Estimates, from a fitted model

# ML-estimated Debye temperature [kelvin]; ML-estimated bulk modulus [GPa]
Ca2Pb2O7, 397 140
Eu2O32Ti3W8, 344 90
CoSb2S4, 218 32
SrOs4Si12, 485 180
AlBPd, 405 170
GdNiGe (P-62m), 287 110
CeSm5IO11, 377 130
Ti5Ni3, 371 150
GdFeGe, 300 80
LaSr4As12, 245 44
ZrPt2In, 195 170
Mn3V5P3S17, 280 40
Ca5CeBeO10, 509 110
TaAl5, 528 120
La3Si4Pt4, 257 140
CdSiAg2S4, 230 61
PrRuSeSO (P4/nmm), 254 90
YGa6Sn6, 241 58
cubic ErRuAl4 (F-43m, no. 216), 404 120
Co2HgB2, 390 150
Lu0.6Dy0.4VO4, 407 140
Zr0.4Hf0.6O2, 514 180
PrNi2B2, 380 140
Hf0.86Ca0.14, 228 90
TaCe5Pb3, 161 54
YAgBi, 202 65
GaAs0.25P0.75, 412 80
hexagonal Al0.9Sn0.1 (P63/mmc, no. 194), 365 72
MnAsPd, 204 90
Na3TaO8, 342 45
Pb1.59Bi0.41Pd, 155 73
Cd3Te2S, 170 49